Machine-learning estimates, not calculations

| Crystal | Functional | Remark | Work per unit area to separate the interface into two free surfaces [J/m²] |
|---|---|---|---|
| P4/mmm TiAlN2(001) [rock salt (100)] on P212121 KAs(001) | ML-estimated r²SCAN+rVV10 | this method failed a lab check: work of separation | 0.4 |
| SrHCl (001)/BaMoO4 (001) | ML-estimated r²SCAN+rVV10 | - | 0.6 |
| TaBO4 (100)/CuGaSe2 (101) | ML-estimated r²SCAN+rVV10 | - | 0.5 |
| TaSe3 (001)/Mo3Ge (110) | ML-estimated r²SCAN+rVV10 | - | 2.5 |
| TiB2 (10-12)/Cu2SnTe3 (010) | ML-estimated r²SCAN+rVV10 | - | 2.4 |
| PaAs2 (001)/Te (10-10) | ML-estimated r²SCAN+rVV10 | this method failed a lab check: work of separation | 0.6 |
| La2TiO5 (100)/LaRhO3 (100) | ML-estimated r²SCAN+rVV10 | - | 2.1 |
| MoP (10-11)/Ga2Se3 (010) | ML-estimated r²SCAN+rVV10 | this method failed a lab check: work of separation | 1.9 |
| Pd2B (010)/CrO2 (100) | ML-estimated r²SCAN+rVV10 | - | 1.5 |
| Fm-3m ThN(100) on P63/mmc Lu(10-10) | ML-estimated r²SCAN+rVV10 | - | 2.3 |
| Cs (110)/Y5Si3 (10-10) | ML-estimated r²SCAN+rVV10 | - | 0.7 |
| AlB2 (10-11)/NaInSe2 (10-14) | ML-estimated r²SCAN+rVV10 | this method failed a lab check: work of separation | 0.8 |